Machine-learning estimates.

ML-r²SCAN run on Y5Ga11 (Immm) finished: colour CIELAB (L*) = 77.8
ML-r²SCAN run on Ba4AgAl (Pm) finished: colour CIELAB (L*) = 76.0
ML-r²SCAN run on CaMgZnAl (F-43m, #216) finished: colour CIELAB (L*) = 86.1
ML-r²SCAN run on La2Au9As (P4/mmm, #123) finished: colour CIELAB (L*) = 78.8
ML-r²SCAN run on Mn23Be6InGe5Pt6 (R-3m, #166) finished: colour CIELAB (L*) = 76.4
ML-r²SCAN run on Sr2VZn4Si3 (P1, #1) finished: colour CIELAB (L*) = 75.8
ML-r²SCAN run on Li2CuIn2 (R-3m) finished: colour CIELAB (L*) = 78.3
ML-r²SCAN run on Zr6In9CoMo9Pt8 (P-62m) finished: colour CIELAB (L*) = 79.0
ML-r²SCAN run on Sc4Si3Pt (R-3m) finished: colour CIELAB (L*) = 76.6
ML-r²SCAN run on Ba3Au2Zn (P4/mmm) finished: colour CIELAB (L*) = 72.4
ML-r²SCAN run on Ca2GaSn6 (Fm-3m, #225) finished: colour CIELAB (L*) = 88.2
ML-r²SCAN run on Ca5Rh2Fe (I4/mcm, #140) finished: colour CIELAB (L*) = 77.3
ML-r²SCAN run on BaPt2Zn3 (P6/mmm, #191) finished: colour CIELAB (L*) = 81.0
ML-r²SCAN run on Ga3NiSb3 (C2/m) finished: colour CIELAB (L*) = 81.1
ML-r²SCAN run on Cu6Si3Ge8Ir2Au (Pm, #6) finished: colour CIELAB (L*) = 80.1
ML-r²SCAN run on HfZr2NbIr2Ga3 (Amm2, #38) finished: colour CIELAB (L*) = 77.4